README: all listed values are machine-learned estimates of what the stated method would give and should not be cited as calculations or measurements. Some random noise has been added.

The minimum segregation energy (interface minus semiconductor interior, at the most favourable site) for a single In atom replacing Si at the plane of contact between Lu and Si(110) (remark: an idealized interface), according to surrogate r2SCAN, is about -1.37 eV.
Property: dopant segregation energy; system: an extra Hf atom between lattice sites in the interfacial region of V5Si3 (relaxed from COD 1539602)/Ge(001) (remark: an idealized interface); surrogate r2SCAN value: -2.67 eV.
Modelling an interstitial Cu atom at the junction of Sb (arsenic type) and Si(110) (remark: an idealized interface) with surrogate r2SCAN, one finds that the bulk-to-interface transfer energy (dopant energy at the best interface site minus that in the semiconductor) is -0.8 eV.
For reference, the surrogate r2SCAN segregation energy (dopant energy at the best interface site minus that inside the semiconductor) for an extra Cl atom between lattice sites in the interfacial region of amorphous Y0.8Ta0.2O1.7/SiGe3(001) (remark: an idealized interface; a learned potential made the glass) is -3.3 eV.
Turning to an interstitial F atom at the interface of Pt2Si on Si(110) (remark: an idealized interface), the surrogate r2SCAN energy of segregation (dopant at the optimal interface site minus dopant in the semiconductor) amounts to -0.7 eV.
Next is one F atom in an interstitial position located at the Si(001)/TiIr (relaxed from COD 1523519) boundary (remark: an idealized interface), where surrogate r2SCAN puts the energy of segregation (dopant at the optimal interface site minus dopant in the semiconductor) at -1.2 eV.
The surrogate r2SCAN number for the solute segregation energy (energy with the dopant at its preferred interface site less that with it in the semiconductor) of a single Ta interstitial at the junction of Yb and Si(110) (remark: an idealized interface) is -1.64 eV.
Question: For interstitial C at an interface site in the Ni5Ga3/Si(001) stack (remark: an idealized interface), what is the interfacial dopant segregation energy in surrogate r2SCAN? Answer: -1.87 eV.
What does surrogate r2SCAN give for the bulk-to-interface segregation energy of the O interstitial sitting between the Ta film and the Si(110) surface (remark: an idealized interface)? -0.3 eV.
Entry for a single C atom replacing Ge at the interface that Ge(111) forms with WGe2 (MoSi2 type) (remark: an idealized interface): surrogate r2SCAN interfacial segregation energy = about -1.30 eV.
Method: surrogate r2SCAN; property: segregation energy (best interface site versus semiconductor bulk, negative values favour pile-up); structure: substitutional In on the Si site where ZrGe2 meets SiGe(001) (remark: an idealized interface); value: -1.3 eV.
Turning to interstitial C at the interface that Si(111) forms with Ta3Sn (remark: an idealized interface), the surrogate r2SCAN interfacial segregation energy amounts to -2.1 eV.
In this work, the energy of segregation (dopant at the optimal interface site minus dopant in the semiconductor) for an extra Mo atom between lattice sites at the interface of Si(001) with an overlayer of Bi (remark: an idealized interface) at the surrogate r2SCAN level is -0.4 eV.
